| Crystal | Symmetry | Theory | T_lum (film thickness 10 nm) [%] |
|---|---|---|---|
| Ba14Ca21MgIn26Pd7 | P-62m | ML-r2SCAN | 33.5 |
| tetragonal Sr2Au3Sn4Ga | P-4m2, No. 115 | ML-r2SCAN | 24.1 |